At the ML-r2SCAN+rVV10 with HSE06 band edges level, a L12 TmIn3 (100)/tetragonal Sr3SiO5 (110) stack (remark: this method failed a lab check; 4f levels left out) shows an electron barrier of 2.21 eV.

At the ML-HSE06 + SOC level, Hg0.4375Zn0.5625S0.625Se0.0625Te0.3125/Al0.6875Ga0.3125As0.8125Sb0.1875 on InP(110) (remark: this method failed a lab check) shows an electron barrier from the first layer into the second of 0.94 eV.

At the ML-r2SCAN on a learned potential's paths level, K diffusion via vacancies in Ba1 K2 O4 [I4/mmm, No. 139] (ion charge: 3, path: the easiest) shows a migration barrier of 0.47 eV.

According to ML-r2SCAN+rVV10, NiAl (110) on top of NbO (110) (niobium monoxide structure) (remark: this method failed a lab check) has a work of separation of 2.73 J/m².

According to ML-DFT-r2SCAN, the (001) surface of Mg2Zn3Ga [Cm] has a work function of 4.01 eV.

At the ML-DFT-r2SCAN level, C2 Sc1 Sn4 Y3 (1 2 1) [I4/m, No. 87] shows a surface energy of 0.82 J/m2.

According to ML-DFT-HSE06, Ag1 Hf2 O17 P4 V1 [Pc, No. 7] has an electronic permittivity of 3.20.

According to ML-DFT-r2SCAN, the interface between Hf3Sb and a-Al2O3, interfacial oxygen 4.5 nm⁻² (remark: a learned potential made the glass; this method failed a lab check) has an effective work function of 3.73 eV.

At the ML-HSE06 + SOC level, the AlGaSb (Al content 68.75%)/In0.25Al0.5625Ga0.1875As0.5625Sb0.4375 heterojunction grown on InP(001) (remark: this method failed a lab check) shows an electron barrier from the first layer into the second of -0.05 eV.

According to ML-DFT-r2SCAN, a neutral Al vacancy in Li4Al3Sn3O12I [P-43n] (Al-rich) has a formation energy of 12.77 eV.

According to ML-DFT-r2SCAN, B8 Ga3 Mg13 Sb1 Sn3 [Cmcm, No. 63] has a shear modulus of 46.2 GPa.

At the ML-DFT-r2SCAN level, PbSr2O4 [Imma] shows a shear modulus of 32.2 GPa.